At the ML-r2SCAN+rVV10 level, two-layer Pd2TlSe3 (remark: this method failed a lab check) shows a W_sep of 0.526 J m⁻². According to ML-r²SCAN, CdP10PbRe4 in P1 has a static relative permittivity of 30.7. According to ML-r2SCAN+rVV10, a film of Li2S(110) (Fm-3m) on YAlO3(100) (Pnma) (remark: this method failed a lab check) has an ideal work of separation of 1.37 J m⁻². According to ML-r2SCAN+rVV10, Ca7H14S7Se4Zr in C2/m has a hole effective mass of 2.29 m₀. According to ML-r²SCAN, the (101) surface of intermetallic BaMgAgSn2 in I-4m2 has an E_vac − EF of 2.61 eV. At the ML-r2SCAN+rVV10 level, F2GaH5N2 in Pc shows an elastic shear modulus of 22.0 GPa. According to ML-HSE06, the (001) surface of Ba3O7Te2 in C2/c (from the bulk band edges) has an ionization potential (IP) of 4.62 eV. At the ML-r2SCAN+rVV10 level, a film of W2C(101) (Pbcn) on MgI2(0001) (P-3m1), fit 2 (remark: this method failed a lab check) shows an ideal work of separation of 0.59 J m⁻². According to ML-HSE06, amorphous S94Ta6 oxynitride with 18% N (remark: a learned potential made the glass) has an estimated Eg (with band tails) of 3.97 eV. At the ML-r2SCAN+U level, the (110) surface of zinc oxide (Zn5O8) in C2/m (from the bulk band edges) shows an ionization potential (IP) of 5.70 eV. At the ML-r²SCAN level, OsSeTe in P2_13 shows a r2SCAN electronic dielectric constant of 16.4. According to ML-r²SCAN, lithium nickel arsenide (LiNi3As2) in C2/m has an estimated band gap Eg of 0.00 eV. At the ML-r²SCAN level, intermetallic ScMg2Cu3 in P4/mmm shows an estimated band gap Eg of 0.00 eV. According to ML-r²SCAN, intermetallic Mn4Pd5Cu in Pmmm has a bulk modulus K of 146 GPa. According to ML-r2SCAN+rVV10 with HSE06 band edges, monolayer Sb2Te3 on Ru(11-20) (remark: this method failed a lab check) has an n-SBH of -0.09 eV. At the ML-r²SCAN level, intermetallic HfAuZn in P-6m2 shows a bulk modulus K of 143 GPa. According to ML-r2SCAN+rVV10, 6H SiC(10-10) on Ia-3 Pr2O3(110) (remark: this method failed a lab check) has an ideal work of separation of 2.36 J m⁻². According to ML-HSE06+SOC, Al0.875Ga0.125P0.5625Sb0.4375/Al0.625Ga0.375As on AlAs0.9375P0.0625(001) (remark: this method failed a lab check) has a hole barrier from the first layer into the second layer of 0.40 eV. According to ML-r²SCAN, lanthanum tungsten tin oxide (La36W5SnO72) in P-1 has a formation energy per atom of -3.48 eV/atom. According to ML-r²SCAN, Sn in Ti at 650 K has a GB segregation free energy of -0.23 eV. At the ML-r2SCAN+rVV10 level, two-layer HfNbS4 (remark: this method failed a lab check) shows a W_sep of 0.325 J m⁻². According to ML-r2SCAN+rVV10, two-layer NbMnTe3 (remark: this method failed a lab check) has a W_sep of 0.341 J m⁻². At the ML model of a dielectric-dependent hybrid+SOC level, β-AlInxGa1−xO3 (x = 0.5)/β-Al0.5In0.25Ga1.25O3, pseudomorphic on β-Al0.25Ga1.75O3(010) (remark: this method failed a lab check) shows a hole barrier from the first layer into the second layer of -0.13 eV. At the ML-r²SCAN level, Rh2Si on ZnO(000-1) shows an interfacial energy σ of 0.89 J m⁻².